Compound & Space group & System & Theory & Remark & Result \\
\hline
tetragonal RbHCl$_{2}$ & I4/mcm, no. 140 & - & ML-DFT-r2SCAN & without LO-TO splitting & highest optical phonon frequency at Γ 1105 1/cm \\
Bi3SbS6 & Pc & S vacancy, in the growth that favours it most & ML-r2SCAN+rVV10 with HSE06 band edges & further charges may be stable & ΔH$_{f}$ (E$_{F}$ = E$_{VBM}$ + E$_{g}$/2) 0.1 eV \\
tetragonal ordered ZnTe$_{0.5}$Se$_{0.5}$ & P$\bar{4}$m2, no. 115 & - & ML-DFT-r2SCAN & - & direction-averaged phonon thermal conductivity of the isotopically pure crystal at 300 K from the Boltzmann transport equation with r2SCAN 14 W/(m K) \\
non-crystalline 33TiO$_{2}$–31ZrO$_{2}$–21GeO$_{2}$–15SiO$_{2}$ (mol%) & - & - & ML-r2SCAN+rVV10 & a learned potential made the glass & density (d) 4.2 g cm⁻³ \\
(101) tetragonal ScFe$_{2}$Si$_{2}$ surface & I4/mmm, no. 139 & - & ML-DFT-r2SCAN & - & electron work function 3.5 eV \\
Sr4SbAsO & I4mm & Ge on As's site & ML-DFT-HSE06 & further charges may be stable & (0/−1) charge transition level above the VBM 0.7 eV \\
Sr3Ga2S6 & R3 & - & ML-HSEsol & - & estimated band gap E$_{g}$ 3.6 eV \\
amorphous Cu47Zr35Sc18 oxynitride with 13% N & - & - & ML-DFT-r2SCAN & a learned potential made the glass & static relative permittivity 21 \\